# Values estimated by a neural network

monolayer PtSe2 on NiSi2(110) was studied in ML-r2SCAN+rVV10, where its energy per unit area to separate the interface into unrelaxed slabs equals 0.50 J/m2.
AuIn2(111)/single-layer SnO was studied in ML-r2SCAN+rVV10, where its energy per unit area to separate the interface into unrelaxed slabs equals 0.44 J/m2.
Within ML-r2SCAN+rVV10, Rh(100)/single-layer SnO is found to have an energy per unit area to separate the interface into unrelaxed slabs of 2.68 J/m2.
Within ML-r2SCAN+rVV10, monolayer WSi2N4 on Ta2Se is found to have an energy per unit area to separate the interface into unrelaxed slabs of 0.35 J/m2.
Within ML-r2SCAN+rVV10, VSe2/single-layer GeS is found to have an energy per unit area to separate the interface into unrelaxed slabs of 0.33 J/m2.
monolayer HfS2 on Ti(10-10) was studied in ML-r2SCAN+rVV10, where its energy per unit area to separate the interface into unrelaxed slabs equals 3.45 J/m2.
Within ML-r2SCAN+rVV10, Cd(10-10)/single-layer GaTe is found to have an energy per unit area to separate the interface into unrelaxed slabs of 0.32 J/m2.
Within ML-r2SCAN+rVV10, ZrSiTe/single-layer PtS2 is found to have an energy per unit area to separate the interface into unrelaxed slabs of 0.27 J/m2.